Surrogate-model predictions

We ran ML-predicted r2SCAN+rVV10 on Fm-3m ScSe (100) on top of Fm-3m Ca (111) and found that its ideal work of separation is 0.99 J/m^2.
When Pmmn Cu3Sn(001) on R-3m PtCoO2(01-12) is calculated with ML-predicted r2SCAN+rVV10, the ideal work of separation is 1.59 J/m^2.
When P-3m1 La2O3 (0001) on top of P4/nmm LaSF (001) is calculated with ML-predicted r2SCAN+rVV10, the ideal work of separation is 0.81 J/m^2.
We ran ML-predicted r2SCAN+rVV10 on I4/mmm SrGa4 (101) on top of P63/mmc MoS2 (0001) (remark: this method failed a lab check: work of separation) and found that its ideal work of separation is 0.91 J/m^2.
We ran ML-predicted r2SCAN+rVV10 on P63/mmc Hf (10-11) on top of Fd-3m Ge (100) (remark: this method failed a lab check: work of separation) and found that its ideal work of separation is 2.84 J/m^2.
When Pm-3m NiAl (110) on top of R-3m B6P (0001) is calculated with ML-predicted r2SCAN+rVV10 (remark: this method failed a lab check: work of separation), the ideal work of separation is 3.25 J/m^2.
We ran ML-predicted r2SCAN+rVV10 on I-42d AgGaTe2 (101) on top of F-43m YPtSb (100) and found that its ideal work of separation is 1.15 J/m^2.
When R-3m Bi2Se3 (0001) on top of I41/amd Mg2NF (101) is calculated with ML-predicted r2SCAN+rVV10, the ideal work of separation is 0.45 J/m^2.